Estimates for ideal, clean interfaces

[estimated r2SCAN+rVV10] NiAl (110)–rutile-structured GeO2 (100) interface (remark: this method failed a lab check: a work of adhesion's change between two substrates): interfacial work of separation = 1 J/m²
[estimated r2SCAN+rVV10] TaON (11-1) deposited on SnS2 (0001): interfacial work of separation = 0.3 J/m²
[estimated r2SCAN+rVV10] Fm-3m Cu(110) on Pbcn V2C(110): interfacial work of separation = 4.5 J/m²
[estimated r2SCAN+rVV10] CrB4 (001) deposited on SrSn2As2 (0001): interfacial work of separation = 1.2 J/m²
[estimated r2SCAN+rVV10] Pm-3m TiIr3(110) on Pm-3m HoTl(110): interfacial work of separation = 4.4 J/m²
[estimated r2SCAN+rVV10] Pm-3m Ca3SnO(110) on Pnma Ca3SiO(100): interfacial work of separation = 2.1 J/m²
[estimated r2SCAN+rVV10] CaZn2As2 (0001) deposited on Tm2O2S (0001): interfacial work of separation = 0.9 J/m²
[estimated r2SCAN+rVV10] BiGaO3 (100) deposited on BeS (110): interfacial work of separation = 1.1 J/m²
[estimated r2SCAN+rVV10] NbAs2 (001) deposited on rhombohedral Ga2O3 (01-12) (remark: this method failed a lab check: work of separation): interfacial work of separation = 2.1 J/m²
[estimated r2SCAN+rVV10] Pt5Se4 (001) deposited on NdCd (111): interfacial work of separation = 2.7 J/m²
[estimated r2SCAN+rVV10] C2/m Al2O3(100) on P312 SrGeTeO6(11-20): interfacial work of separation = 1.5 J/m²
[estimated r2SCAN+rVV10] Cu (001)–rutile-structured SiO2 (100) interface (remark: this method failed a lab check: a work of adhesion's change between two substrates): interfacial work of separation = 0.5 J/m²
[estimated r2SCAN+rVV10] PdTe (10-10) deposited on Sn (101): interfacial work of separation = 0.8 J/m²
[estimated r2SCAN+rVV10] Ta2B (001) deposited on V3B2 (100): interfacial work of separation = 5.9 J/m²
[estimated r2SCAN+rVV10] Ru4Si3 (001) deposited on MgTi2O5 (110) (remark: this method failed a lab check: work of separation): interfacial work of separation = 1.3 J/m²
[estimated r2SCAN+rVV10] Pm-3m ZrRu(110) on Cmc21 Sr2Nb2O7(010) (remark: this method failed a lab check: work of separation): interfacial work of separation = 2 J/m²